Neural-network predictions for materials that may not exist (not calculations):

Crystal, Symmetry, Case, Theory, Remark, Trap level Et − Ev (+1/0) [eV]
LaVON2, P1, S-on-O substitution, ML-PBE0, further charges may be stable, 0.38